Task: estimate the ML-HSE06 with spin–orbit coupling result for In0.3125Ga0.6875Sb/In0.1875Al0.8125As0.125Sb0.875 on GaSb(001) (remark: this method failed a lab check).
Answer: CBM of In0.1875Al0.8125As0.125Sb0.875 relative to In0.3125Ga0.6875Sb 0.58 eV

Task: estimate the ML-HSE06 with spin–orbit coupling result for In0.9375Ga0.0625As0.9375Sb0.0625/In0.3125Ga0.6875As0.0625Sb0.9375 on InAs(001) (remark: this method failed a lab check).
Answer: CBM of In0.3125Ga0.6875As0.0625Sb0.9375 relative to In0.9375Ga0.0625As0.9375Sb0.0625 0.73 eV

Task: estimate the ML-HSE06 with spin–orbit coupling result for an Al0.125Ga0.875As0.625P0.375/In0.5Al0.5As heterostructure (substrate: InAs(001)) (remark: this method failed a lab check).
Answer: CBM of In0.5Al0.5As relative to Al0.125Ga0.875As0.625P0.375 0.20 eV

Q: What does ML-HSE06 with spin–orbit coupling give for InAs0.5P0.5/AlAs on InP(001) (remark: this method failed a lab check)?
A: The CBM of AlAs relative to InAs0.5P0.5 is 0.56 eV.

Q: What does ML-HSE06 with spin–orbit coupling give for a Si0.15625Ge0.78125Sn0.0625/Al0.5Ga0.5As0.5625P0.4375 heterostructure (substrate: Si0.75Ge0.25(001)) (remark: this method failed a lab check)?
A: The CBM of Al0.5Ga0.5As0.5625P0.4375 relative to Si0.15625Ge0.78125Sn0.0625 is 0.02 eV.

Q: What does ML-HSE06 with spin–orbit coupling give for an In0.375Ga0.625As/In0.125Al0.875As heterostructure (substrate: InP(001)) (remark: this method failed a lab check)?
A: The CBM of In0.125Al0.875As relative to In0.375Ga0.625As is 0.70 eV.

Q: What does ML-HSE06 with spin–orbit coupling give for a Mg0.125Zn0.875O/In0.375Al0.625N heterostructure (substrate: GaN(0001)) (remark: this method failed a lab check)?
A: The CBM of In0.375Al0.625N relative to Mg0.125Zn0.875O is -0.19 eV.

Task: estimate the ML-HSE06 with spin–orbit coupling result for a Zn0.625Mg0.375S/Zn0.4375Mg0.5625S heterostructure (substrate: ZnSe(001)) (remark: this method failed a lab check).
Answer: CBM of Zn0.4375Mg0.5625S relative to Zn0.625Mg0.375S 0.08 eV

Task: estimate the ML-HSE06 with spin–orbit coupling result for Ge/CdS on GaAs(110) (remark: this method failed a lab check).
Answer: CBM of CdS relative to Ge -0.45 eV

Task: estimate the ML-HSE06 with spin–orbit coupling result for a GaAs0.1875Sb0.8125/In0.375Al0.625Sb heterostructure (substrate: GaAs(001)) (remark: this method failed a lab check).
Answer: CBM of In0.375Al0.625Sb relative to GaAs0.1875Sb0.8125 -0.23 eV

Task: estimate the ML-HSE06 with spin–orbit coupling result for an In0.4375Al0.0625Ga0.5As/In0.4375Al0.1875Ga0.375As heterostructure (substrate: GaSb(110)) (remark: this method failed a lab check).
Answer: CBM of In0.4375Al0.1875Ga0.375As relative to In0.4375Al0.0625Ga0.5As 0.12 eV

Task: estimate the ML-HSE06 with spin–orbit coupling result for an AlAs/In0.3125Al0.6875P heterostructure (substrate: In0.375Al0.625As(001)) (remark: this method failed a lab check).
Answer: CBM of In0.3125Al0.6875P relative to AlAs -0.13 eV

Task: estimate the ML-HSE06 with spin–orbit coupling result for a GaAs0.9375P0.0625/ZnS0.25Se0.4375Te0.3125 heterostructure (substrate: In0.125Al0.875As(001)) (remark: this method failed a lab check).
Answer: CBM of ZnS0.25Se0.4375Te0.3125 relative to GaAs0.9375P0.0625 0.24 eV

Task: estimate the ML-HSE06 with spin–orbit coupling result for In0.4375Ga0.5625As/In0.25Ga0.75As0.25Sb0.75 on InP(110) (remark: this method failed a lab check).
Answer: CBM of In0.25Ga0.75As0.25Sb0.75 relative to In0.4375Ga0.5625As 0.55 eV

Q: What does ML-HSE06 with spin–orbit coupling give for an In0.5625Ga0.4375As0.3125P0.6875/GaAs0.625P0.375 heterostructure (substrate: GaAs(001)) (remark: this method failed a lab check)?
A: The CBM of GaAs0.625P0.375 relative to In0.5625Ga0.4375As0.3125P0.6875 is 0.26 eV.

Task: estimate the ML-HSE06 with spin–orbit coupling result for an AlAs0.5P0.5/In0.5625Al0.4375As heterostructure (substrate: Zn0.8125Cd0.1875S(110)) (remark: this method failed a lab check).
Answer: CBM of In0.5625Al0.4375As relative to AlAs0.5P0.5 -0.05 eV